Crystal; Space group; Method; Shear modulus G [GPa]
HfTaSi2AsTe; R-3m, no. 166; ML-r2SCAN; 36.2